Estimates for ideal, clean interfaces

{"formula": "Ta₃AlC₂(0001)/Al(100) stack", "xc": "ML-predicted r2SCAN+rVV10", "work of separation [J/m²]": 4.1}
{"formula": "Ru(0001)/Ta₂Te₃(201̄) stack", "xc": "ML-predicted r2SCAN+rVV10", "work of separation [J/m²]": 1.45}
{"formula": "Ti₅Te₄(110)/CaGeN₂(100) stack", "xc": "ML-predicted r2SCAN+rVV10", "remark": "this method failed a lab check: work of separation", "work of separation [J/m²]": 2.02}
{"formula": "BaAg₅(101̄0)/MgAu(110) stack", "xc": "ML-predicted r2SCAN+rVV10", "work of separation [J/m²]": 1.62}
{"formula": "Tm(101̄1)/InN(0001)A stack", "xc": "ML-predicted r2SCAN+rVV10", "remark": "this method failed a lab check: work of separation", "work of separation [J/m²]": 3.88}
{"formula": "LaPd₃(111)/Mg₄Ta₂O₉(0001) stack", "xc": "ML-predicted r2SCAN+rVV10", "remark": "this method failed a lab check: work of separation", "work of separation [J/m²]": 1.27}
{"formula": "CuAl(112̄)/Fe(100) stack", "xc": "ML-predicted r2SCAN+rVV10", "work of separation [J/m²]": 3.68}
{"formula": "VTc(111)/cubic TaN(100) stack", "xc": "ML-predicted r2SCAN+rVV10", "work of separation [J/m²]": 3.73}
{"formula": "HfSi₂(001)/GaSb(110) stack", "xc": "ML-predicted r2SCAN+rVV10", "remark": "this method failed a lab check: work of separation", "work of separation [J/m²]": 1.13}
{"formula": "NiAl(111)/Ti₃SiC₂(0001) stack", "xc": "ML-predicted r2SCAN+rVV10", "work of separation [J/m²]": 4.36}
{"formula": "Sr(001) coating on V-terminated V₂AlC(0001)", "xc": "ML-predicted r2SCAN+rVV10", "remark": "this method has passed no lab check, and failed one on pairs that react", "work of separation [J/m²]": 1.79}
{"formula": "I4/mmm SnF4(001) on Fm-3m NaCl(100)", "xc": "ML-predicted r2SCAN+rVV10", "work of separation [J/m²]": 0.28}